Machine-learning estimates, not calculations

Formula, Theory, Separation work [J m⁻²]
bcc Ta(110)/tetragonal MnGa(001), ML-predicted r2SCAN+rVV10, 4.72
trigonal Mg3Nb6O11(0001)/fergusonite GdNbO4(110), ML-predicted r2SCAN+rVV10, 2
orthorhombic Zr3AlN(010)/tetragonal Pt3Ge(211), ML-predicted r2SCAN+rVV10, 5.3
cubic TiW(100) [bcc (100)]/hexagonal FeSn(0001), ML-predicted r2SCAN+rVV10, 3.91